Learned estimates of DFT results for real and hypothetical materials (not first-principles results).

Q: What does ML-r2SCAN meta-GGA give for amorphous Fe₀.₆₂Si₀.₂₈B₀.₁ (remark: a learned potential made the glass)?
A: The average bond length is 2.50 Å.

Q: What does ML-r2SCAN+rVV10 give for amorphous Ti41Hf30Al29 oxide (remark: a learned potential made the glass)?
A: The average bond length is 1.97 Å.